Estimated by a model fitted to DFT

{"compound": "bixbyite Y2O3", "system": "interstitial phosphorus (P_{i}) diffusion, q = +1", "method": "estimated DFT-HSE06", "migration barrier [eV]": 1.51}
{"compound": "diamond-cubic Ge", "system": "V_{Ge}-mediated Si_{Ge} diffusion, q = +1", "method": "ML-DFT-r2SCAN", "migration barrier [eV]": 1.15}
{"compound": "WS2", "space_group": "P63/mmc", "system": "Cl migration by the interstitial mechanism, bulk 2H, charge -1", "method": "ML-DFT-r2SCAN", "migration barrier [eV]": 0.77}
{"compound": "bixbyite Sc2O3", "system": "V_{O}-mediated Cl_{O} diffusion, q = +1", "method": "ML-DFT-r2SCAN", "migration barrier [eV]": 2.96}
{"compound": "fluorite-type CoSi2", "system": "V_{Si}-mediated S_{Si} diffusion", "method": "ML-DFT-r2SCAN", "migration barrier [eV]": 2.09}
{"compound": "cuprite Cu2O", "system": "interstitial iron (Fe_{i}) diffusion, q = +2", "method": "ML-predicted DFT-r2SCAN", "migration barrier [eV]": 0.6}
{"compound": "Ru", "space_group": "P63/mmc", "system": "P migration by the vacancy mechanism, hcp, on Ru's site, paired with a vacancy of Ru", "method": "ML-predicted DFT-r2SCAN", "migration barrier [eV]": 1.77}
{"compound": "zircon-type HfSiO4", "system": "interstitial selenium (Se_{i}) diffusion, q = +4", "method": "ML-predicted DFT-HSE06", "migration barrier [eV]": 1.79}
{"compound": "zinc-blende ZnTe", "system": "interstitial hydrogen (H_{i}) diffusion, q = -1", "method": "ML-estimated DFT-HSE06", "migration barrier [eV]": 0.87}
{"compound": "BAs", "space_group": "F-43m", "system": "Ge migration by the interstitial mechanism, zinc-blende, charge +4", "method": "ML-DFT-r2SCAN", "migration barrier [eV]": 2.75}
{"compound": "zinc-blende GaSb", "system": "interstitial carbon (C_{i}) diffusion, q = +2", "method": "surrogate DFT-r2SCAN", "migration barrier [eV]": 0.88}
{"compound": "hexagonal La2O3", "system": "V_{La}-mediated K_{La} diffusion, q = -5", "method": "surrogate DFT-r2SCAN", "migration barrier [eV]": 1.95}